Pm-3m TmAu(110) on Pm-3m NbIr3(100) was studied in ML-r2SCAN+rVV10 (remark: this method failed a lab check), where its work of separation equals 4.19 J/m².
a Fm3̄m NiSi₂(111)/Pa3̄ PdAs₂(111) stack was studied in ML-r2SCAN+rVV10 (remark: this method failed a lab check), where its work of separation equals 2.23 J/m².
an I4/mcm Mo₅Si₃(100)/Pmn2₁ Ag₃PS₄(100) stack was studied in ML-r2SCAN+rVV10 (remark: this method failed a lab check), where its work of separation equals 2.40 J/m².
a P4/mbm Mo₃B₂(100)/P2₁/c NdS₂(100) stack was studied in ML-r2SCAN+rVV10 (remark: this method failed a lab check), where its work of separation equals 2.24 J/m².
Within ML-r2SCAN+rVV10, a P4/mmm NbIr(101)/I4̄2d CuInSe₂(101) stack (remark: this method failed a lab check) is found to have a work of separation of 2.19 J/m².
Within ML-r2SCAN+rVV10, P3221 SiO2(01-11) on F-43m AgI(111)A, fit 3 (remark: this method failed a lab check) is found to have a work of separation of 0.68 J/m².
a Pnna BiNbO₄(010)/P3₂21 SiO₂(101̄0) stack was studied in ML-r2SCAN+rVV10 (remark: this method failed a lab check), where its work of separation equals 2.07 J/m².
Within ML-r2SCAN+rVV10, Pnma PbCl2(001) on Fm-3m ThN(111), fit 2 (remark: this method failed a lab check) is found to have a work of separation of 1.89 J/m².
Within ML-r2SCAN+rVV10, a Fm3̄m NaCl(100)/R3̄m RbNdO₂(101̄4) stack (remark: this method failed a lab check) is found to have a work of separation of 0.39 J/m².
a F4̄3m ZnSe(110)/Cmc2₁ K₂Se₃(100) stack, coincidence cell 2 was studied in ML-r2SCAN+rVV10 (remark: this method failed a lab check), where its work of separation equals 0.40 J/m².
P-3m1 Ta2C(01-11) on I4/mmm Dy2O2Te(103) was studied in ML-r2SCAN+rVV10 (remark: this method failed a lab check), where its work of separation equals 1.68 J/m².
a P2₁/m V₂O₅(001)/P3̄m1 Ge₂As₂Te₅(0001) stack was studied in ML-r2SCAN+rVV10 (remark: this method failed a lab check), where its work of separation equals 0.35 J/m².
a R3̄m KDyS₂(101̄4)/P6₃/mmc Ru(101̄0) stack, coincidence cell 2 was studied in ML-r2SCAN+rVV10 (remark: this method failed a lab check), where its work of separation equals 1.91 J/m².
Within ML-r2SCAN+rVV10, a Pnma PbCl₂(100)/F4̄3m CdTe(110) stack (remark: this method failed a lab check) is found to have a work of separation of 0.36 J/m².
a F4̄3m CuCl(110)/I4₁/amd In₂S₃(001) stack was studied in ML-r2SCAN+rVV10 (remark: this method failed a lab check), where its work of separation equals 0.62 J/m².
Within ML-r2SCAN+rVV10, P-3m1 Sc2C(0001) on R-3m Y2C(10-14), fit 3 (remark: this method failed a lab check) is found to have a work of separation of 1.96 J/m².
Within ML-r2SCAN+rVV10, a P6₃/mmc GaS(0001)/P3̄m1 CaI₂(0001) stack (remark: this method failed a lab check) is found to have a work of separation of 0.17 J/m².
Fm-3m LuN(100) on I41/amd TbPO4(100) was studied in ML-r2SCAN+rVV10 (remark: this method failed a lab check), where its work of separation equals 0.92 J/m².
Within ML-r2SCAN+rVV10, a Pm3̄m ScPd₃(110)/Pm3̄m FeNi₃(100) stack (remark: this method failed a lab check) is found to have a work of separation of 4.01 J/m².
a Pnma YAlO₃(100)/Fm3̄m Li₂Se(110) stack was studied in ML-r2SCAN+rVV10 (remark: this method failed a lab check), where its work of separation equals 1.22 J/m².
P63/mmc Ti3AlC2(0001) on Pnma BaCu2Se2(101) was studied in ML-r2SCAN+rVV10 (remark: this method failed a lab check), where its work of separation equals 2.72 J/m².
a Pnma Ni₂Si(100)/Fm3̄m Cu(110) stack was studied in ML-r2SCAN+rVV10 (remark: this method failed a lab check), where its work of separation equals 3.72 J/m².
Within ML-r2SCAN+rVV10, an I4̄2d MgSiAs₂(110)/F4̄3m GaP(110) stack (remark: this method failed a lab check) is found to have a work of separation of 1.67 J/m².
a P4₂/mnm IrO₂(100)/R3̄m B₆O(101̄1) stack, coincidence cell 2 was studied in ML-r2SCAN+rVV10 (remark: this method failed a lab check), where its work of separation equals 4.32 J/m².